# Machine-learning estimates (not simulated directly)

* hexagonal CsSb (P-62m, hexagonal): ML-r²SCAN+rVV10 maximum phonon frequency 159 cm⁻¹
* Cs2Ba3Cu2Sb2S10 (C2/m): ML-r²SCAN+rVV10 maximum phonon frequency 409 cm⁻¹
* monoclinic La3AuScN7 (P21, monoclinic): ML-r²SCAN maximum phonon frequency 1359 cm⁻¹
* Cs2TiMo3O12 (C2): ML-r²SCAN maximum phonon frequency 995 cm⁻¹
* triclinic Sc(NH3)F3 (P-1, triclinic): ML-r²SCAN+rVV10 maximum phonon frequency 3614 cm⁻¹
* hexagonal KDy2CuO4 (P63/mmc, hexagonal): ML-r²SCAN+U maximum phonon frequency 737 cm⁻¹
* rhombohedral NiF3 (R-3, rhombohedral): ML-r²SCAN+U maximum phonon frequency 656 cm⁻¹
* hexagonal WPt3 (P-6m2, hexagonal): ML-r²SCAN maximum phonon frequency 198 cm⁻¹